{"formula": "MoP(10-10) [P-6m2]/SrCuAs(10-10) [P6_3/mmc]", "xc": "ML-r2SCAN+rVV10", "shortest interatomic distance across the interface [Å]": 2.24}
{"formula": "CuGaTe2(110) [I-42d]/InS(100) [Pnnm]", "xc": "ML-r2SCAN+rVV10", "shortest interatomic distance across the interface [Å]": 2.26}
{"formula": "Ag(100) [Fm-3m]/MoSe2(0001) [P6_3/mmc]", "xc": "ML-r2SCAN+rVV10", "shortest interatomic distance across the interface [Å]": 2.76}
{"formula": "Im-3m Cr(100) on P-3m1 Pr2O3(01-11), fit 2", "xc": "ML-r2SCAN+rVV10", "shortest interatomic distance across the interface [Å]": 1.98}
{"formula": "PbS(100) [Fm-3m]/Se(10-10) [P3_121]", "xc": "ML-r2SCAN+rVV10", "shortest interatomic distance across the interface [Å]": 3.20}
{"formula": "Pm-3m TiRu(111) on R-3m Al4C3(0001)", "xc": "ML-r2SCAN+rVV10", "shortest interatomic distance across the interface [Å]": 2.16}
{"formula": "YCu5(0001) [P6/mmm]/Ti(10-10) [P6_3/mmc]", "xc": "ML-r2SCAN+rVV10", "shortest interatomic distance across the interface [Å]": 2.45}
{"formula": "TmAu(110) [Pm-3m]/Sr3As4(110) [Fdd2]", "xc": "ML-r2SCAN+rVV10", "shortest interatomic distance across the interface [Å]": 2.72}
{"formula": "I4/mcm Ni2B(211) on Fd-3m Si(111)", "xc": "ML-r2SCAN+rVV10", "shortest interatomic distance across the interface [Å]": 2.09}
{"formula": "TmMg(110) [Pm-3m]/MoSe2(0001) [P6_3/mmc]", "xc": "ML-r2SCAN+rVV10", "shortest interatomic distance across the interface [Å]": 2.67}
{"formula": "HfSi2(010) [Cmcm]/TlInSe2(100) [I4/mcm]", "xc": "ML-r2SCAN+rVV10", "shortest interatomic distance across the interface [Å]": 2.54}
{"formula": "YGe(010) [Cmcm]/PbS(110) [Fm-3m], fit 2", "xc": "ML-r2SCAN+rVV10", "shortest interatomic distance across the interface [Å]": 2.62}
{"formula": "PbZrO3(001) [Pbam]/RuP2(010) [Pnnm]", "xc": "ML-r2SCAN+rVV10", "shortest interatomic distance across the interface [Å]": 1.67}
{"formula": "YSe(100) [Fm-3m]/CdS(10-10) [P6_3mc]", "xc": "ML-r2SCAN+rVV10", "shortest interatomic distance across the interface [Å]": 2.72}
{"formula": "NaInSe2(11-20) [R-3m]/AlN(11-20) [P6_3mc], fit 2", "xc": "ML-r2SCAN+rVV10", "shortest interatomic distance across the interface [Å]": 2.25}
{"formula": "TbAs(100) [Fm-3m]/LaTaO4(100) [P2_1/c]", "xc": "ML-r2SCAN+rVV10", "shortest interatomic distance across the interface [Å]": 2.32}
{"formula": "LiZnN(110) [F-43m]/HfZrO4(001) [P-1] [baddeleyite (001)]", "xc": "ML-r2SCAN+rVV10", "shortest interatomic distance across the interface [Å]": 1.80}
{"formula": "SrO(100) [Fm-3m]/Ta2AlC(0001) [P6_3/mmc]", "xc": "ML-r2SCAN+rVV10", "shortest interatomic distance across the interface [Å]": 2.09}
{"formula": "I-42m Cu2ZnGeS4(001) on F-43m ZnTe(110)", "xc": "ML-r2SCAN+rVV10", "shortest interatomic distance across the interface [Å]": 2.53}
{"formula": "ThTe(111) [Pm-3m]/CoF2(110) [P4_2/mnm]", "xc": "ML-r2SCAN+rVV10", "shortest interatomic distance across the interface [Å]": 2.21}
{"formula": "P-3m1 Sm2O2Se(01-11) on Cmm2 V2MoO8(010)", "xc": "ML-r2SCAN+rVV10", "shortest interatomic distance across the interface [Å]": 1.86}
{"formula": "CsPbCl3(100) [Pm-3m]/CoSi2(110) [Fm-3m], fit 2", "xc": "ML-r2SCAN+rVV10", "shortest interatomic distance across the interface [Å]": 2.26}
{"formula": "GeTe(100) [Fm-3m]/Ca2Sn(100) [Pnma]", "xc": "ML-r2SCAN+rVV10", "shortest interatomic distance across the interface [Å]": 2.75}
{"formula": "Ag3Sn(100) [Pmmn]/AlInAs2(001) [P-4m2] [zincblende (100)]", "xc": "ML-r2SCAN+rVV10", "shortest interatomic distance across the interface [Å]": 2.67}
{"formula": "GaSb(110) [F-43m]/Cu3NbS4(110) [P-43m]", "xc": "ML-r2SCAN+rVV10", "shortest interatomic distance across the interface [Å]": 2.38}
{"formula": "F-43m ScNiSb(110) on P42/mnm SnO2(110)", "xc": "ML-r2SCAN+rVV10", "shortest interatomic distance across the interface [Å]": 1.97}
{"formula": "Fm-3m Pd(100) on Pna21 MgGeN2(010)", "xc": "ML-r2SCAN+rVV10", "shortest interatomic distance across the interface [Å]": 2.04}
{"formula": "HfN(100) [Fm-3m]/Pd3Sn(111) [Pm-3m]", "xc": "ML-r2SCAN+rVV10", "shortest interatomic distance across the interface [Å]": 2.53}
{"formula": "Si2N2O(110) [Cmc2_1]/C(111) [Fd-3m], fit 4", "xc": "ML-r2SCAN+rVV10", "shortest interatomic distance across the interface [Å]": 1.46}
{"formula": "NbIr3(110) [Pm-3m]/Cu(111) [Fm-3m]", "xc": "ML-r2SCAN+rVV10", "shortest interatomic distance across the interface [Å]": 2.45}
{"formula": "HoAs(100) [Fm-3m]/Sr3Ti2O7(001) [I4/mmm]", "xc": "ML-r2SCAN+rVV10", "shortest interatomic distance across the interface [Å]": 2.25}
{"formula": "NbTe2(20-1) [C2/m]/NiSi(011) [Pnma]", "xc": "ML-r2SCAN+rVV10", "shortest interatomic distance across the interface [Å]": 2.53}